Approximate values from a learned model for real and hypothetical materials (not calculations)

| Crystal | Space group | Theory | Shear modulus G [GPa] |
|---|---|---|---|
| CsRbCl<sub>6</sub> | P2/m, #10 | ML-r2SCAN+rVV10 | 5.8 |
| Ti<sub>3</sub>WS<sub>6</sub> | R-3, #148 | ML-r2SCAN meta-GGA | 60 |
| Ta<sub>11</sub>Si<sub>4</sub> | P2/m, #10 | ML-r2SCAN meta-GGA | 115 |
| Ag<sub>9</sub>Sb<sub>5</sub>Te<sub>17</sub>Pt<sub>4</sub> | Pm, #6 | ML-r2SCAN+rVV10 | 18.7 |
| Mn6Ga3Ni2Pt | P6/mmm | ML-r2SCAN meta-GGA | 62 |
| Ta<sub>3</sub>NbFe<sub>2</sub>Se<sub>12</sub> | C2/m, #12 | ML-r2SCAN meta-GGA | 17.1 |
| Cd<sub>12</sub>Zn<sub>3</sub>GeS<sub>16</sub> | P1, #1 | ML-HSE06 hybrid DFT | 18.0 |
| Zn6Re6Te15RhS2 | C2 | ML-r2SCAN meta-GGA | 30.6 |
| La<sub>4</sub>Ti<sub>4</sub>Si<sub>8</sub>C<sub>3</sub> | R-3m, #166 | ML-r2SCAN meta-GGA | 79 |
| Ba<sub>2</sub>SiS<sub>4</sub> | P2<sub>1</sub>, #4 | ML-r2SCAN meta-GGA | 16.7 |
| Cr<sub>2</sub>Co<sub>2</sub>Fe<sub>2</sub>GeSi<sub>4</sub> | Ibam, #72 | ML-r2SCAN meta-GGA | 115 |
| BaMnO<sub>2</sub> | C2/m, #12 | ML-r2SCAN meta-GGA | 28.3 |
| AgTaO<sub>3</sub> | P2<sub>1</sub>/c, #14 | ML-r2SCAN meta-GGA | 47.8 |
| Ni<sub>5</sub>PtAl<sub>2</sub> | Pbam, #55 | ML-r2SCAN meta-GGA | 97 |
| CsTi<sub>2</sub>SbO<sub>6</sub> | P-1, #2 | ML-r2SCAN meta-GGA | 18.8 |
| Sr<sub>3</sub>Mn<sub>2</sub>PbW<sub>2</sub>O<sub>12</sub> | P-1, #2 | ML-r2SCAN+U | 57 |
| Sr6AuGe | I4/mmm | ML-r2SCAN meta-GGA | 13.2 |
| Y<sub>3</sub>ThZn<sub>4</sub>Si<sub>4</sub> | Immm, #71 | ML-r2SCAN meta-GGA | 68 |
| Mg<sub>3</sub>Ir<sub>4</sub>Te | Im-3m, #229 | ML-DFT (PBEsol) | 71 |
| LiBa<sub>2</sub>Bi | Fm-3m, #225 | ML-r2SCAN+rVV10 | 14.1 |
| Tm<sub>2</sub>Ni<sub>12</sub>P<sub>7</sub> | P-6, #174 | ML-DFT (PBEsol) | 76 |
| SrInP | P4/nmm, #129 | ML-r2SCAN meta-GGA | 23.7 |
| RbNdW<sub>2</sub>O<sub>8</sub> | P-4, #81 | ML-r2SCAN meta-GGA | 38.6 |
| Y<sub>10</sub>ZrZn<sub>6</sub>Rh<sub>8</sub> | I4/mmm, #139 | ML-r2SCAN meta-GGA | 37.1 |
| K<sub>2</sub>CuVO<sub>2</sub>S<sub>2</sub> | Fdd2, #43 | ML-r2SCAN meta-GGA | 14.4 |
| BaMo<sub>4</sub>N<sub>6</sub> | Pmm2, #25 | ML-DFT (PBEsol) | 82 |
| TaZnAl<sub>4</sub> | Pmmm, #47 | ML-r2SCAN meta-GGA | 69 |
| La<sub>2</sub>AgAuSn<sub>2</sub> | P3m1, #156 | ML-r2SCAN meta-GGA | 38.4 |
| Ag<sub>4</sub>Ni<sub>3</sub>O<sub>8</sub> | C2/m, #12 | ML-r2SCAN+U | 37.2 |
| CoNi<sub>22</sub>Ge<sub>9</sub>B<sub>8</sub> | Pnma, #62 | ML-r2SCAN meta-GGA | 82 |
| RbMn<sub>2</sub>S<sub>2</sub> | I4/mmm, #139 | ML-r2SCAN meta-GGA | 19.2 |
| Mn<sub>6</sub>Cr<sub>5</sub>Cu<sub>4</sub>Au<sub>5</sub> | C2/m, #12 | ML-r2SCAN meta-GGA | 52 |